Estimates, from a fitted model

Columns: ML-estimated formation energy [eV/atom]; ML-estimated indentation hardness [gigapascals]; ML-estimated Debye temperature [K]; ML-estimated shear modulus [GPa]; ML-estimated bulk modulus [gigapascals]
Ti4Ga2Eu4O17, -3.3 10.1 482 80 180
CaCd3, -0.29 1.87 223 24.3 45
Ca5Sb3O, -1.6 3.41 290 32.9 51
SnZr3O8, -3.3 10.0 527 77 190
Bi3IO4, -1.2 1.95 190 24.4 47
FeNa4IO2F8, -2.3 1.70 318 19.0 41
Te0.31Co0.69O2, -1.2 11.9 573 101 190
AgCS2, 0.06 0.96 182 9.6 22